Estimates, from a fitted model

In contrast, Ba3SiSe5 has an ML-estimated thermal conductivity of 0.97 W m⁻¹ K⁻¹.